ML estimates for known or invented materials

Task: estimate the ML-r²SCAN+U result for BiTa3(PSe4)6 (R3).
Answer: elastic constant C12 9 GPa

Task: estimate the ML-r²SCAN+rVV10 result for Sc3UAsPb3Se4 (R3m).
Answer: mean acoustic wave velocity 2.1 km s⁻¹

Task: estimate the ML-DFT-r2SCAN result for RhCuInK2F12 (P21, #4).
Answer: Eg (r2SCAN, no SOC) 0.5 eV

Task: estimate the ML-r²SCAN+rVV10 result for TlAl4Li2RbBr16 (I-4m2, #119).
Answer: in-plane (ab) electron effective mass 2.9 m_e

Q: What does ML-DFT-r2SCAN give for TiCu2O4 (P2, #3)?
A: The Fröhlich polaron constant α of conduction electrons is 2.3.

Q: What does ML-r²SCAN+rVV10 and r²SCAN give for Cu2WS4 (copper tungsten sulfide) (I-42m, #121)?
A: The binding energy of the electron polaron is 6 meV.

Q: What does ML-r²SCAN+rVV10 give for Hg9Cr2Sc4Mg3S20 (I-42m, #121) (temperature: 300 K)?
A: The heat-capacity-weighted anharmonic linewidth-to-frequency ratio in percent is 4.7.

Task: estimate the ML-DFT-r2SCAN result for La5Cu2SiAu9 (R-3m, #166).
Answer: ε2^inter(0.5 eV) 83